Formula & Functional & Remark & Work of separation [J/m²] \\
\hline
orthorhombic ScGe$_2$(010) on orthorhombic GeSe(001) & ML-r2SCAN+rVV10 & this method failed a lab check & 1.20 \\